Surrogate-model predictions

* PdCo$_6$Ga$_6$ in Immm: ML-DFT-r2SCAN ρλ along the worst axis 28.3 ×10⁻¹⁶ Ω m²
* Sr$_2$Zn$_3$RhTe$_4$ in P-4m2: ML-DFT-r2SCAN ρλ along the worst axis 300 ×10⁻¹⁶ Ω m²
* CaFeIn4 in Cmcm: ML-DFT-r2SCAN ρλ along the worst axis 29.1 ×10⁻¹⁶ Ω m²
* Al$_3$MnAg in C2/m: ML-DFT-r2SCAN ρλ along the worst axis 33.4 ×10⁻¹⁶ Ω m²
* La$_3$Au$_4$Zn$_4$ in Immm: ML-DFT-r2SCAN ρλ along the worst axis 22.3 ×10⁻¹⁶ Ω m²
* AlLa$_4$Zn$_3$ in I4/mmm: ML-DFT-r2SCAN ρλ along the worst axis 19.3 ×10⁻¹⁶ Ω m²
* Sc4SiTe3 in R-3m: ML-r2SCAN+rVV10 ρλ along the worst axis 33.7 ×10⁻¹⁶ Ω m²
* Y$_2$Mg$_2$Al$_3$ in Fddd: ML-DFT-r2SCAN ρλ along the worst axis 33.5 ×10⁻¹⁶ Ω m²